Estimated by a model fitted to DFT

estimated r²SCAN+rVV10 gives TiSi(210) (Pnma) grown on MgPd(100) (Pm3̄m) an ideal work of separation of 2.9 J m-2. estimated r²SCAN+rVV10 predicts that Ba₂ZrS₄(001) (I4/mmm) grown on Mg₂SiO₄(010) (Pnma) has an ideal work of separation of 1.3 J m-2. estimated r²SCAN+rVV10 gives TiAl(101) on an In₂O₃(011̄2) (corundum type) substrate (remark: this method failed a lab check: a work of adhesion's change between two substrates) an ideal work of separation of 3.2 J m-2. estimated r²SCAN+rVV10 gives Pm-3m YAg(100) on C2/c Cu6Sn5(001) an ideal work of separation of 2.9 J m-2. estimated r²SCAN+rVV10 gives Fm-3m NaCl(100) on R-3 BiI3(01-12) an ideal work of separation of 0.2 J m-2. estimated r²SCAN+rVV10 predicts that P63/mmc Ti(0001) on Fm-3m Rh(110) has an ideal work of separation of 6.2 J m-2. estimated r²SCAN+rVV10 predicts that AgBr(100) (Fm3̄m) grown on SmSF(001) (P4/nmm) has an ideal work of separation of 0.9 J m-2. estimated r²SCAN+rVV10 gives TaP(103) (I4₁md) grown on HfH₂(112) (I4/mmm) an ideal work of separation of 2.8 J m-2.